Estimated by a model fitted to DFT

## Fm-3m HfN(100) on top of Pm-3m Cu3Au(110)
ML-r2SCAN+rVV10 results
work of separation: 2.38 J/m²

## SiO2(101) (α-cristobalite structure)/Ba(110) interface
ML-r2SCAN+rVV10 results
remark: this method failed a lab check: a work of adhesion's change between two substrates
work of separation: 0.35 J/m²

## Fm-3m Pt(100) on P63/mmc BaAgP(10-10)
ML-r2SCAN+rVV10 results
remark: this method failed a lab check: work of separation
work of separation: 2.91 J/m²

## Fm-3m Na2S(110) on top of I-42d AgGaSe2(101)
ML-r2SCAN+rVV10 results
work of separation: 0.78 J/m²

## I-42m Zr3GeO8(001) on Fm-3m K2S(110)
ML-r2SCAN+rVV10 results
work of separation: 0.74 J/m²

## P-6m2 WN(10-10) on top of I4/mmm La2O2Te(102)
ML-r2SCAN+rVV10 results
remark: this method failed a lab check: work of separation
work of separation: 0.66 J/m²

## P63/mmc MnAs(10-11) on Cmcm BaPdS2(110)
ML-r2SCAN+rVV10 results
remark: this method failed a lab check: work of separation
work of separation: 1.04 J/m²

## P6_3/mmc ZrNi3(0001) on top of Fm-3m Au(110)
ML-r2SCAN+rVV10 results
work of separation: 3.16 J/m²

## P4/mmm CuAu(110) on top of C2/c Cu6Sn5(110)
ML-r2SCAN+rVV10 results
work of separation: 2.16 J/m²

## Cmcm ScGe2(001) on top of Pnma Ir3Si4(100)
ML-r2SCAN+rVV10 results
work of separation: 2.54 J/m²

## Fm-3m Cu(100) on top of P6_3/mcm Ti5Si3(0001)
ML-r2SCAN+rVV10 results
work of separation: 3.25 J/m²

## R-3m LaCuO2(01-12) on top of P4/nmm BaZrN2(001)
ML-r2SCAN+rVV10 results
work of separation: 0.64 J/m²

## Fm-3m Rb2S(111) on top of Pnma YScO3(110)
ML-r2SCAN+rVV10 results
work of separation: 0.95 J/m²

## Pm-3m NdCd(110) on Fm-3m Co2FeAl(100)
ML-r2SCAN+rVV10 results
work of separation: 3.18 J/m²

## Immm V3B4(112) on C2/m Nb6C5(110)
ML-r2SCAN+rVV10 results
work of separation: 3.94 J/m²

## NaF(110) (rock salt type)/Ir(001) interface
ML-r2SCAN+rVV10 results
remark: this method failed a lab check: a work of adhesion's change between two substrates
work of separation: 0.72 J/m²

## Fd-3m LaRh2(110) on top of Fm-3m LuS(100)
ML-r2SCAN+rVV10 results
work of separation: 2.69 J/m²

## P4/mmm FeNi(001) on Pnma SrCO3(101)
ML-r2SCAN+rVV10 results
remark: this method failed a lab check: work of separation
work of separation: 0.54 J/m²

## TiAl-terminated Ti3AlN(111) (antiperovskite type)/Ni(111) interface
ML-r2SCAN+rVV10 results
remark: this method has passed no lab check, and failed one on pairs that react
work of separation: 4.94 J/m²

## Cd(0001) on PbO(001) (litharge structure)
ML-r2SCAN+rVV10 results
remark: this method failed a lab check: a work of adhesion's change between two substrates
work of separation: 0.42 J/m²

## P6_3/mmc V2AlC(0001) on top of P-3m1 CaMg2Sb2(0001)
ML-r2SCAN+rVV10 results
remark: this method failed a lab check: work of separation
work of separation: 2.25 J/m²

## P4/mbm Ta3B2(100) on P-6m2 NbN(10-10)
ML-r2SCAN+rVV10 results
work of separation: 3.68 J/m²

## Fd-3m ZnGa2O4(111) on top of P-3m1 CaMg2N2(0001)
ML-r2SCAN+rVV10 results
work of separation: 2.56 J/m²

## R-3m RbLuSe2(10-11) on top of P-3m1 Pr2O2Se(01-11)
ML-r2SCAN+rVV10 results
work of separation: 0.68 J/m²